These calculated values have been blurred a little, so none is exact.

The value we adopt for the approximate HSE06 + spin-orbit coupling electron injection barrier shift of C substituting for Si in atomic layer 1 of the interface between amorphous Ti0.50Si0.50 and Si (site 4, coordinated by 3 Ti and 3 Si, sample 13) is about 0.1 eV.
Approximate HSE06 (VASP, unrelaxed, k points: 2) puts the electron injection barrier shift for the gallium dopant replacing silicon at site 2 of plane 1, next to 1 Ti, 2 Ge and 2 Si atoms, at the interface between Si0.5Ge0.5 and amorphous Ti0.33(Si,Ge)0.67 (sample 2) at 0.21 eV.
Note that the approximate r2SCAN (Ansatz, on VASP's structure) electron injection barrier shift for As for Si in the film (site 7, with 5 Ti and 3 Si as neighbours) at a contact of amorphous Ti0.50Si0.50 on Si, sample 11 is 0.15 eV.
Within the approximate r2SCAN (VASP, relaxed) approximation, the electron injection barrier shift for B_Ge at the a-Ti0.62(Si,Ge)0.38/Si0.5Ge0.5 interface (layer 1, site 4, neighbors: 5 Ti + 1 Ge + 1 Si, sample 4) takes the value 0.02 eV.
Approximate r2SCAN (VASP, relaxed, cells: 2) predicts the electron injection barrier shift for boron incorporated in the film on the Si site surrounded by 2 Ti and 4 Si atoms (site 1) in wide sample 4 of silicon contacted with amorphous Ti0.50Si0.50 to be -0.05 eV.
With the approximate HSE06 + spin-orbit coupling functional, the electron injection barrier shift for C_Ge at the a-Ti0.50(Si,Ge)0.50/Si0.5Ge0.5 interface (layer 1, site 3, neighbors: 4 Ti + 2 Ge + 1 Si, sample 4) works out to -0.07 eV.
In the case of the Sb-doped a-Ti0.50Si0.50/Si contact (sample 11, dopant on Si site 1 in plane 4, with 4 Si neighbors), the electron injection barrier shift from approximate r2SCAN (VASP, relaxed, k points: 4, spin orbit: False) is about -0.49 eV.
The electron injection barrier shift for S_Ge at the a-Ti0.50(Si,Ge)0.50/Si0.5Ge0.5 interface (layer 1, site 3, neighbors: 1 Ti + 2 Ge + 1 Si, sample 20), according to approximate r2SCAN (VASP, relaxed), is -0.19 eV.
Turning to the Se-on-Ge defect in atomic layer 5 (site 3, next to 1 Ge and 3 Si atoms) of the Si0.5Ge0.5/amorphous Ti0.50(Si,Ge)0.50 junction, sample 4, the approximate HSE06 + spin-orbit coupling electron injection barrier shift amounts to about -0.57 eV.
Evaluating the electron injection barrier shift for P for Si in plane 2 (site 2, with 1 Ti and 4 Si as neighbours) at a contact of amorphous Ti0.50Si0.50 on Si, sample 26 with approximate r2SCAN (VASP, unrelaxed) gives -0.1 eV.
For the electron injection barrier shift for B substituting for Si in atomic layer 1 of the interface between amorphous Co0.50Si0.50 and Si (site 1, coordinated by 3 Co and 2 Si, sample 1), the approximate r2SCAN (Ansatz, on VASP's structure) value is 0.03 eV.
The approximate HSE06 (VASP, unrelaxed) result for the electron injection barrier shift of Al_Ge at the a-Ti0.50(Si,Ge)0.50/Si0.5Ge0.5 interface (layer 1, site 4, neighbors: 3 Ti + 2 Ge + 1 Si, sample 9) is about 0.2 eV.
We report the approximate r2SCAN (VASP, relaxed, k points: 4, spin orbit: False) electron injection barrier shift for substitutional Sn on Si site 2 (1 Ge and 3 Si neighbors) in layer 3 of the a-Ti0.33(Si,Ge)0.67/Si0.5Ge0.5 interface (sample 4) as 0.2 eV.
